1. Pd(111)/pseudobrookite-type Ta3N5(011): ML-r²SCAN+rVV10 with HSE06 band edges Schottky barrier to the conduction band 0.52 eV
2. Ba2ZrPoO6(210) (No. 225): an ML model of the study of adsorption in HSE06 (starting from r²SCAN's structures) OH adsorption energy (HSE06) 0.77 eV
3. HfNF (No. 166): ML-r²SCAN+rVV10 bulk elastic modulus 183 GPa
4. BaO2 (No. 139), K_{Ba} defect: an ML model of the study of a defect (r²SCAN, against HSE06's band edges, with one trapped carrier's self-interaction removed) (remark: further charges may be stable) ΔHf of the defect at EF = E_VBM + Eg/2 in its most favorable growth limit -0.46 eV